Machine-learning estimates, not calculations

Formula & Method & Remark & Ideal work of separation [J m⁻²] \\
\hline
Pm-3n Mo3Ga(111) on I4/mmm MoSi2(110) & ML-estimated r2SCAN+rVV10 & - & 4.2 \\
cubic LaSe(100)/orthorhombic Zn$_2$SnO$_4$(001) [spinel (100)] interface & ML-estimated r2SCAN+rVV10 & this method failed a lab check: work of separation & 2.2 \\
tetragonal NiSi$_3$P$_4$(100)/orthorhombic SrCO$_3$(101) interface & ML-estimated r2SCAN+rVV10 & - & 0.6 \\
hexagonal WC(10$\bar{1}$0)/orthorhombic CoGe$_2$(110) interface & ML-estimated r2SCAN+rVV10 & - & 3.7 \\
orthorhombic ZrO$_2$(100)/tetragonal SnO(001) interface & ML-estimated r2SCAN+rVV10 & - & 0.3 \\
rhombohedral MoB$_2$(01$\bar{1}$2)/cubic LaSb(100) interface & ML-estimated r2SCAN+rVV10 & - & 1.9 \\
rhombohedral Zr$_3$O(0001)/cubic Rh$_2$P(111) interface & ML-estimated r2SCAN+rVV10 & - & 4.1 \\
orthorhombic CrB$_4$(001)/trigonal Ti$_2$O(0001) interface & ML-estimated r2SCAN+rVV10 & - & 5.4 \\